Within ML-r2SCAN+rVV10, triclinic C14H28N2O4 (P-1, no. 2) is found to have an elastic constant (C11) of 27 GPa. Within ML-r²SCAN, hexagonal YRh6Ge4 (P-6m2, no. 187) is found to have an elastic constant (C11) of 304 GPa.